Neural-network predictions for possibly hypothetical materials.

ML-RPBE run on (121) NiIr2Si2 surface [No. 71] finished: oxygen adsorption energy calculated with the RPBE functional = 0.08 eV
ML-RPBE run on (111) titania surface [No. 136] finished: oxygen adsorption energy calculated with the RPBE functional = 2.95 eV
ML-RPBE run on (10-11) Nb2CH2 surface [No. 164] finished: adsorption energy of CO calculated with the RPBE functional = -1.06 eV
an ML model of the study of adsorption in HSE06 (starting from r2SCAN's structures) run on Li3SrAlO4 [P-1], (001) surface finished: HSE06 adsorption energy of F = 0.19 eV